Approximate values: calculated results with some random noise added.

The CBM of P2Ti2O9 relative to GaN for the a-P2Ti2O9–GaN interface (remark: a learned potential made the glass; this method failed a lab check: barrier for electrons), according to approximate r2SCAN with hybrid band edges, is about 1.55 eV.
Method: approximate r2SCAN+rVV10 with HSE06 band edges; property: n-type Schottky barrier; structure: ZrSe3 monolayer supported on TaC(100) (remark: the sheet didn't stay whole; this method failed a lab check: a barrier's change between two contacts, against spectra); value: 0.16 eV.
In this work, the CBM of Ta1O2.14N0.24 relative to InAlAs2 for amorphous Ta1O2.14N0.24 on InAlAs2 (remark: a learned potential made the glass; this method failed its lab check) at the approximate r2SCAN with hybrid band edges level is about 0.89 eV.
In approximate r2SCAN+rVV10 with HSE06 band edges, the n-type Schottky barrier associated with the YB2(10-10)/Sr2Sn(001) interface (remark: this method failed a lab check: a barrier's change between two metals on one substrate) is 0.52 eV.
Checked the approximate r2SCAN with HSE06 band edges n-type Schottky barrier for HfW2/GaN(000-1) (remark: this method failed its lab check) and got about 0.74 eV.
Note that the approximate r2SCAN with HSE06 band edges n-type Schottky barrier for Li/AlGaAs2(001) (remark: this method failed a lab check: a barrier's change between two contacts on one III–V crystal; this method failed a lab check: a barrier's change between two nitrides or other such compounds on Si or Ge) is about -0.10 eV.
Approximate r2SCAN+rVV10 with HSE06 band edges predicts the n-type Schottky barrier for GeS monolayer supported on Ru(10-10) (remark: the sheet didn't stay whole; this method failed a lab check: a barrier's change between two contacts, against spectra) to be 0.42 eV.
